Approximate values: calculated results with some random noise added.

Method: approximate r2SCAN; property: minimum energy found with respect to the nearest pair for charge -3 and defect–defect distance 4.56 Å; structure: the Ga-Sr pair (Ga_Zr–Sr_Zr) in m-ZrO₂; value: 0.46 eV.
In approximate r2SCAN, the minimum energy found with respect to the nearest pair for charge -2 and defect–defect distance 5.67 Å associated with the Ga-N pair (Ga_As–N_As) in ZB GaAs is about 0.2 eV.
Approximate r2SCAN predicts the minimum energy found with respect to the nearest pair for charge -2 and defect–defect distance 4.44 Å for N on S's site next to N on S's site in 2H-MoS2 (P63/mmc) (remark: N_S–N_S(-2) has its parts in two layers) to be about 0.45 eV.
Q: What is the approximate r2SCAN minimum energy found with respect to the nearest pair for charge 0 and defect–defect distance 3.84 Å for the N-Nb pair (N_O–Nb_Hf) in m-HfO₂? A: 0.39 eV.
